compound; space group; system; method; remark; donor level (+/0) above Ev [eV]
GaVO4; Cmcm; Cl on O's site; ML-r2SCAN with HSE06 band edges; further charges may be stable; 2.9
CuInTe2; P-4m2; In on Cu's site; ML-r2SCAN with HSE06 band edges; further charges may be stable; 0.9
La2HgZnTe5 (lanthanum mercury zinc telluride); Pna2_1; point defect Zr(La); ML-r2SCAN+rVV10 with HSE06 band edges; further charges may be stable; 1.0
LaBO3; P2_1/m; point defect Ga(La); ML-HSE06; further charges may be stable; 0.8
Ag2CdGeTeSe3; Cm; point defect Cl(Se); ML-HSE06; further charges may be stable; 0.7
AgCd2GaO4 (silver cadmium gallium oxide); I-42m; point defect Mg(Ga); ML-HSE06; further charges may be stable; 0.0
Mg3Se2Te; Cc; point defect Se(i); ML-r2SCAN with HSE06 band edges; further charges may be stable; 0.6
TiS2 (titanium sulfide); P-3m1; point defect F(S); ML-r2SCAN+rVV10 with HSE06 band edges; further charges may be stable; 0.6
Ca2LaInTe4; Cmmm; Te on Ca's site; ML-r2SCAN+rVV10 with HSE06 band edges; further charges may be stable; 0.0
GeWO4; P2_13; point defect Va(O); ML-HSE06; further charges may be stable; 2.6
WO(P2O7); C2/m; point defect H(i); ML-r2SCAN+rVV10 with HSE06 band edges; further charges may be stable; 2.6
TiO2 (titanium oxide); P2_1/c; point defect H(i); ML-HSE06; further charges may be stable; 3.3
Mg3MoN4 (magnesium molybdenum nitride); Pnnm; point defect Mo(i); ML-HSE06; further charges may be stable; 3.1
HfNb2O7 (hafnium niobium oxide); C2/c; point defect Cr(Hf); ML-HSE06; further charges may be stable; 1.1
Na2AuSb (sodium gold antimonide); Cmcm; point defect Ac(Na); ML-HSE06; further charges may be stable; 0.7
SrSeO3; P21/m; interstitial H; ML-r2SCAN with HSE06 band edges; further charges may be stable; 3.2
PbTeO4; C2/c; Br on O's site; ML-HSE06; further charges may be stable; 2.5
BaCaSi (barium calcium silicide); Pnma; point defect Si(i); ML-r2SCAN with HSE06 band edges; further charges may be stable; 0.5
Mg5Be7As8 (magnesium beryllium arsenide); C2/m; point defect Be(As); ML-r2SCAN+rVV10 with HSE06 band edges; further charges may be stable; 0.3
Bi31RuO48 (bismuth ruthenium oxide); R3; point defect Sn(Ru); ML-r2SCAN with HSE06 band edges; further charges may be stable; 1.3
ZnCdTe2 (zinc cadmium telluride); R3m; point defect Cd(Te); ML-r2SCAN+rVV10 with HSE06 band edges; further charges may be stable; 0.9
Ag2HgTaPS3; Cm; point defect Sm(Hg); ML-r2SCAN with HSE06 band edges; "further charges may be stable; 4f levels left out"; 1.5
K2Ca6Si4O15; P2/c; point defect Al(Si); ML-HSE06; further charges may be stable; 0.3
Sr7Zr(BO3)6; R-3; F on O's site; ML-r2SCAN with HSE06 band edges; further charges may be stable; 4.5